Estimates, from a fitted model

ML-estimated static permittivity
LiFeAs2O7 = 10.3
Ce₂CoMnO₆ = 20.0
Pd₀.₁Be₀.₉F₂ = 3.80
chlorine pentafluoride = 4.06
CuErO₃ = 14.1
O₆TaTbZr = 26.6
AlDy3O6 = 12.7
Bi₀.₅₈Y₀.₄₂VO₄ = 26.6